Estimated by a model fitted to DFT

{"formula": "Na3As (0001) (P63/mmc) on a Ba3V2O8 (0001) (R-3m) substrate", "xc": "ML-estimated r2SCAN+rVV10", "work per unit area to separate the interface into two free surfaces [J/m^2]": 0.83}
{"formula": "NbN (10-10) (P-6m2) on a RbHoSe2 (10-14) (R-3m) substrate", "xc": "ML-estimated r2SCAN+rVV10", "remark": "this method failed a lab check: work of separation", "work per unit area to separate the interface into two free surfaces [J/m^2]": 0.56}
{"formula": "CrB4 (001) (Pnnm) on a Ta (111) (Im-3m) substrate", "xc": "ML-estimated r2SCAN+rVV10", "work per unit area to separate the interface into two free surfaces [J/m^2]": 5.01}
{"formula": "TiAl (001) (P4/mmm) on an YScO3 (001) (Pnma) substrate", "xc": "ML-estimated r2SCAN+rVV10", "remark": "this method failed a lab check: work of separation", "work per unit area to separate the interface into two free surfaces [J/m^2]": 2.45}
{"formula": "Fm-3m Au(111) on P-3m1 Ba5Ta4O15(0001)", "xc": "ML-estimated r2SCAN+rVV10", "remark": "this method failed a lab check: work of separation", "work per unit area to separate the interface into two free surfaces [J/m^2]": 0.58}
{"formula": "NbIr (100) (P4/mmm) on an AlF3 (11-20) (R-3c) substrate", "xc": "ML-estimated r2SCAN+rVV10", "remark": "this method failed a lab check: work of separation", "work per unit area to separate the interface into two free surfaces [J/m^2]": 1.04}
{"formula": "P63/mmc Pt2Si3(0001) on Fm-3m Co2FeAl(111)", "xc": "ML-estimated r2SCAN+rVV10", "work per unit area to separate the interface into two free surfaces [J/m^2]": 4.93}
{"formula": "C2/m NbTe2(20-1) on R-3m CdCl2(0001)", "xc": "ML-estimated r2SCAN+rVV10", "remark": "this method failed a lab check: work of separation", "work per unit area to separate the interface into two free surfaces [J/m^2]": 0.25}
{"formula": "Fm-3m CaO(100) on Fm-3m SrS(100)", "xc": "ML-estimated r2SCAN+rVV10", "work per unit area to separate the interface into two free surfaces [J/m^2]": 0.46}
{"formula": "TaIr3 (111) (Pm-3m) on a BiOCl (001) (P4/nmm) substrate", "xc": "ML-estimated r2SCAN+rVV10", "remark": "this method failed a lab check: work of separation", "work per unit area to separate the interface into two free surfaces [J/m^2]": 0.53}
{"formula": "Cu (111) coating on W2B (101) (CuAl2 structure)", "xc": "ML-estimated r2SCAN+rVV10", "remark": "this method has passed no lab check, and failed one on pairs that react", "reversible work per unit area to separate the interface into two free surfaces [J/m^2]": 3.93}
{"formula": "Pnma BaI2(100) on R-3m LiRhO2(0001)", "xc": "ML-estimated r2SCAN+rVV10", "work per unit area to separate the interface into two free surfaces [J/m^2]": 0.35}
{"formula": "TmIn3 (100) (Pm-3m) on a Na (100) (Im-3m) substrate", "xc": "ML-estimated r2SCAN+rVV10", "work per unit area to separate the interface into two free surfaces [J/m^2]": 1.08}
{"formula": "In (101) (I4/mmm) on a PbSe (100) (Fm-3m) substrate", "xc": "ML-estimated r2SCAN+rVV10", "remark": "this method failed a lab check: work of separation", "work per unit area to separate the interface into two free surfaces [J/m^2]": 0.61}
{"formula": "Fddd RuAl2(001) on Fm-3m HoN(100)", "xc": "ML-estimated r2SCAN+rVV10", "work per unit area to separate the interface into two free surfaces [J/m^2]": 1.79}
{"formula": "Fd-3m La2Hf2O7(110) on F-43m DyNiSb(110)", "xc": "ML-estimated r2SCAN+rVV10", "work per unit area to separate the interface into two free surfaces [J/m^2]": 0.98}